Estimated by a model fitted to DFT

Compound  Method  Remark  Work of separation [J/m²]
I41/amd Mo2N(001) on I4/mmm Sr2TiO4(001)  estimated r2SCAN+rVV10  this method failed a lab check: work of separation  1.14
MgPd(110)/Cu2SnTe3(010) junction  estimated r2SCAN+rVV10  -  1.19
V2GaC(0001)/Bi(01-12) junction  estimated r2SCAN+rVV10  -  2.97
Fm-3m ThGe(100) on P63/mmc Ru(10-10)  estimated r2SCAN+rVV10  -  3.95
NbTe2(20-1)/Ru7B3(0001) junction  estimated r2SCAN+rVV10  -  2.51
ScB2(11-20)/Hf2Te(100) junction  estimated r2SCAN+rVV10  -  2.46
In(101)/KMgH3(100) junction  estimated r2SCAN+rVV10  this method failed a lab check: work of separation  0.39
SrSnO3(010)/GaP(100) junction  estimated r2SCAN+rVV10  -  1.5
TbZn(100)/Li(100) junction  estimated r2SCAN+rVV10  -  1.73
I4/mmm Pt2Si(112) on P-3m1 Ta2C(01-11)  estimated r2SCAN+rVV10  -  3.37
P63/mmc Hf(10-10) on P4/mmm CoPt(001)  estimated r2SCAN+rVV10  -  5.3
TiSi(210)/BaBr2(100) junction  estimated r2SCAN+rVV10  this method failed a lab check: work of separation  0.6
Pnma Sb2Se3(100) on Ibam SiSe2(110)  estimated r2SCAN+rVV10  -  0.17
TiCoSb(110)/Sr2PdO3(001) junction  estimated r2SCAN+rVV10  -  1.25
P-3m1 La2O2S(0001) on F-43m AlP(110)  estimated r2SCAN+rVV10  -  1.39
NbAu2(10-10)/PtSn(10-11) junction  estimated r2SCAN+rVV10  -  3.77
Ho(0001)/NbBO4(100) junction  estimated r2SCAN+rVV10  this method failed a lab check: work of separation  3.19
HfB2(11-20)/Rb2SnCl6(100) junction  estimated r2SCAN+rVV10  this method failed a lab check: work of separation  0.53
CrSb(0001)/ZnTe(111)B junction  estimated r2SCAN+rVV10  this method failed a lab check: work of separation  1.07
P63mc ZnO(10-10) on R-3c NaNO3(10-14)  estimated r2SCAN+rVV10  -  0.81
ZrW2(111)/HoHg(110) junction  estimated r2SCAN+rVV10  -  3.39
Nb3Sn(110)/NdZn(110) junction  estimated r2SCAN+rVV10  -  3.12
Nb3B2(111)/LaMg(100) junction  estimated r2SCAN+rVV10  -  2.79
Nb2GaC(0001)/TaC(100) junction  estimated r2SCAN+rVV10  -  3.92
Fd-3m HfMo2(110) on Im-3m Li(100)  estimated r2SCAN+rVV10  -  2.12
hexagonal MoTe2(0001)/Zn2SnO4(101) [spinel (111)] junction  estimated r2SCAN+rVV10  -  0.59
tetragonal YSi2(001)/Ni(100) junction  estimated r2SCAN+rVV10  -  4.09
TaTe4(100)/TiP2S6(110) junction  estimated r2SCAN+rVV10  this method failed a lab check: work of separation  0.29
Ni2In3(0001)/AuSn(0001) junction  estimated r2SCAN+rVV10  -  2.88
PrMg2(111)/AlB2-type YSi2(10-11) junction  estimated r2SCAN+rVV10  -  2.03
Fm-3m Cu(111) on P4/nmm BaHI(001)  estimated r2SCAN+rVV10  this method failed a lab check: work of separation  0.43
CaAg(010)/FeCo(110) junction  estimated r2SCAN+rVV10  -  2.26